Machine-learning estimates, not calculations

diamond, F_C substitutional defect immediately neighbouring one Ag atom in place of a host C atom
functional: estimated HSE06
fixed-charge binding energy (q = -1): 6.97 eV

α-quartz GeO2, complex of Lu at a Ge site and Te in place of one O atom
functional: ML-estimated HSE06
binding energy (attraction positive) for Lu_Ge(-1) + Te_O(+1) → Lu_Ge–Te_O(0): 1.9 eV

zinc-blende ZnS, Ta on the Zn site paired with a H_i interstitial
functional: ML-estimated HSE06
charge-conserving binding energy for Ta_Zn(+1) + H_i(-1) → Ta_Zn–H_i(0): 1.09 eV

theta-Al2O3, nearest-neighbor pair of interstitial Li and an As_Al substitution
functional: surrogate HSE06
binding energy with pair and constituents neutral: 1.81 eV

c-Si, P-on-Si substitution as a nearest neighbour of one C atom in place of a host Si atom
functional: surrogate HSE06
complex binding energy, C_Si(0) + P_Si(+1) → C_Si–P_Si(+1): -0.57 eV

cubic In2O3, Y_In-O_i pair
functional: ML-predicted HSE06
pair binding energy at total charge +1: 0.42 eV

2H-WSe2 (space group P63/mmc), Al_W-S_Se complex
functional: ML-HSE06
equilibrium binding energy at the valence band's top: 0.22 eV

In0.5Ga0.5As, with In and Ga in alternate (001) planes (the real alloy is mostly random), single As vacancy directly beside an empty As lattice site
functional: ML-HSE06
E_B (neutral): 0.23 eV